Predictions of a model fitted to DFT for possibly hypothetical materials (not first-principles results):

tetragonal HfSn2Al [P4/mmm] was studied in ML-r²SCAN, where its A^U equals 1.5.